Predictions of a model fitted to DFT

compound; symmetry; system; functional; result
intermetallic Ca3Cu6Zn5; Immm, No. 71; -; ML-DFT (r2SCAN); net magnetic moment μ 0.00 μB per atom
N2 S1 Ti2; C2/m, No. 12; T = 300 K; ML-DFT (r2SCAN); median lifetime of the phonons responsible for heat conduction 8 ps
Ca2 Ga1 Ge1 O6; P21/c, No. 14; -; ML-DFT (r2SCAN); ρλ along the most favorable axis 30 ×10⁻¹⁶ Ω m²
calcium aluminum oxide (Ca3Al2O6); P63/mmc, No. 194; T = 300 K; ML-DFT (r2SCAN); median lifetime of the phonons responsible for heat conduction 3.1 ps
intermetallic Sc2Ni3Ga; Imma, No. 74; -; ML-DFT (r2SCAN); ω_p,max 5.2 eV
intermetallic NbFeMg2; P4/mmm, No. 123; -; ML-DFT (r2SCAN); absorptive part of the interband relative permittivity at 0.5 eV 52
intermetallic BaCa2Pd2; P4/mbm, No. 127; -; ML-DFT (r2SCAN); Θ_D 202 K
CaCr2Te2; I4/mmm; (112) surface; ML-DFT (r2SCAN); tensile surface stress τ averaged over in-plane directions 0.8 N/m
intermetallic Y2Au2Al3; C2/m, No. 12; -; ML-DFT (r2SCAN); absorptive part of the interband relative permittivity at 0.5 eV 51
intermetallic Ac8Zr4Pd15Au3; P-31m, No. 162; -; ML-DFT (r2SCAN); √⟨v_F²⟩ 3.4 ×10⁵ m/s
scandium rhodium indium germanide (Sc3RhIn3Ge2); P-62m, No. 189; -; ML-DFT (r2SCAN); energy of the lowest plasmon mode 14 eV
intermetallic Li3Co4Sn4; Immm, No. 71; -; ML-DFT (r2SCAN); intensity reflection coefficient at 650 nm 52 %